Estimates, from a fitted model

Columns: ML-estimated total thermal conductivity [W/(m K)]; ML-estimated volume per atom [Å³]
CsZnF3 (cesium zinc trifluoride): 2.01 17.15
O2SbTl: 2.03 19.50
La0.336Zr0.784Bi0.9Pt0.98: 2.00 23.0
Yb0.92Ca0.08Mg2Sb2: 2.38 28.2
MgSi7: 13.9 18.69
Pr3Si5 (Cmcm): 11.3 21.2
GeSe3Tl2: 0.407 29.0
Y0.31Ho1.69Si2O7: 3.41 12.67
BaAg2SnS0.16Se3.84: 0.432 27.7
Al5O12Sc3: 10.8 9.92
Bi5O12Yb3: 2.02 15.37
Cl2KTl: 0.76 31.1
Sc1.75Yb0.25Si2O7: 6.0 11.77
AgAsCs2: 0.67 36.4
Ga5S12Sm3: 1.52 21.9
LaPS: 2.20 23.0
V2CaS4: 2.85 18.27
Sc1.39Yb0.61Si2O7 (C2/m): 5.2 11.88
CrErGe4O14YYb: 3.34 12.61
GdHf9Pt9Sb12: 2.21 21.1
As2S: 2.94 25.0
O2Sb2Yb: 6.0 19.56
Hg4Mg2Se3Te3: 0.62 30.1
ZnGa1.97Cr0.03O4: 9.0 10.42
H3K5O14Te5: 1.18 16.57
AgCl2InSe: 0.59 25.3
Sr3.4Ba0.6Fe6O13 (Iba2): 3.31 14.05
Ag2I3Rb: 0.164 37.7
ClNOs: 12.8 15.62
SeF4 (selenium tetrafluoride): 1.28 15.68
Sr0.07Cd0.93S: 4.35 25.1
Ag2RbS5SbSi: 0.370 24.3